* orthorhombic Bi₂Se₂S (space group Pnma): ML-r²SCAN mh* 1.0 m_e
* crystalline ZrC on amorphous Al2O3 with 2 O/nm² between them: ML-r²SCAN (remark: a learned potential made the glass) unrelaxed Wad 3.2 J/m2
* MgBe3Te4 (space group P63mc), interstitial Be, in the growth that favours it most: ML-r²SCAN+rVV10 with HSE06 band edges (remark: further charges may be stable) formation energy with the Fermi level at midgap 3.0 eV
* tetragonal Rb₆PdH₂ (space group I4/mmm), neutral vacant Pd site, Pd-rich: ML-r²SCAN formation enthalpy 0.5 eV
* YB12 on Ga2AsSb(001): ML-r²SCAN specific interfacial energy 1.5 J/m2
* cubic Rb₂ZnInSnF₉ (space group Fm3̄m): ML-r²SCAN K0 66 GPa
* a-As₂₅Ge₂₁Se₄₈Te₆: ML-r²SCAN+rVV10 (remark: a learned potential made the glass) per-atom formation energy -0.1 eV per atom
* amorphous Si55Sr30Ba15 oxynitride with 48% N: ML-r²SCAN (remark: a learned potential made the glass) ε(0) 12
* rhombohedral MgZnHf₂O₆ (space group R3): ML-G0W0 with spin-orbit coupling estimated energy gap 6.5 eV
* orthorhombic Ti₆Zn₆Cu₂O₉ (space group Pca2₁): ML-r²SCAN E_f -2.1 eV per atom
* cubic BeS (space group F4̄3m), Zn at the Be position: ML-r²SCAN with HSE06 band edges (remark: further charges may be stable) acceptor level (0/1-) above Ev 4.4 eV
* triclinic Ba₂₁Ga₃PoMo₇O₄₈ (space group P1̄), temperature: 300: ML-r²SCAN average LTC at 300 K excluding isotope scattering, from r2SCAN Boltzmann transport calculations 1.2 W m⁻¹ K⁻¹
* LiInGeSe2S (space group Pmm2), Al on In's site: ML-r²SCAN+rVV10 with HSE06 band edges (remark: further charges may be stable) donor level (1+/0) above Ev 0.0 eV
* monoclinic CsAgSiTe₃(010) (space group C2/m): ML-r²SCAN E_surf 0.1 J/m2
* hexagonal Li₂BeZnAs₂ (space group P6₃/mmc), at 300 K: ML-r²SCAN+rVV10 isotopically pure lattice thermal conductivity 4 W m⁻¹ K⁻¹
* CaPt2Sn (space group P63/mmc), neutral Pt vacancy, Pt-rich: ML-r²SCAN formation enthalpy 1.0 eV
* a-B₂₂Se₅₀Si₂₈: ML-r²SCAN+rVV10 (remark: a learned potential made the glass) density ρ 3.3 g/cm3
* tetragonal AgCuMo₂Te₄ (space group I4̄), Ta at the Mo position: ML-r²SCAN+rVV10 with HSE06 band edges (remark: further charges may be stable) acceptor level (0/1-) above Ev 0.2 eV
* TiB deposited on BeTe(001): ML-r²SCAN specific interfacial energy 1.4 J/m2
* rhombohedral Sc₂AsS(101̄7) (space group R3̄m): ML-LDA electron work function 3.7 eV
* a-Ga₆Si₇Te₈₇: ML-HSE06 (remark: a learned potential made the glass) estimated bandgap energy with band tails omitted 1.2 eV
* Pb(111) on PtCoO2(01−12) (delafossite structure): ML-r²SCAN+rVV10 (remark: this method failed a lab check) interfacial cleavage energy 1.4 J/m2
* monoclinic KAc₂TaO₆ (space group C2/m): ML-r²SCAN K0 98 GPa
* monoclinic MgTeO₄·H₂O (space group C2/c), vacant H site: ML-r²SCAN with HSE06 band edges (remark: further charges may be stable) acceptor level (0/1-) above Ev 2.2 eV
* Ti2Co3Zn (space group P4/mmm), Zn and Ti on each other's sites, charge: 0: ML-r²SCAN energy cost of swapping two nearby atoms 0.9 eV
* Co(0001) on a MgO(110) substrate: ML-r²SCAN+rVV10 (remark: this method failed a lab check) interfacial cleavage energy 2.0 J/m2
* cubic UHO (space group F4̄3m): ML-HSE06 estimated energy gap 1.1 eV
* orthorhombic LiFeO(AsO₄) (space group Pnma): ML-HSE06 high-frequency relative permittivity 4.2
* tetragonal Cu₂MgSnTe₄ (space group I4̄2m), Sb at the Sn position, in the growth that favours it most: ML-r²SCAN+rVV10 with HSE06 band edges (remark: further charges may be stable) formation energy with the Fermi level at midgap 0.8 eV
* hexagonal Sc₆CuSb₂ (space group P6̄2m): ML-r²SCAN K0 77 GPa
* amorphous Ge51Si21Se28: ML-r²SCAN (remark: a learned potential made the glass) ε(0) 17
* Sr₄As₂O(001)/4H SiC(112̄0) heterojunction: ML-r²SCAN+rVV10 with HSE06 band edges valence band offset of Sr₄As₂O with respect to SiC 0.6 eV